ML estimates (not calculations):

Within ML-hybrid DFT (HSE06), Ca2BiH [P4/nmm] is found to have a predicted electronic band gap of 1.02 eV.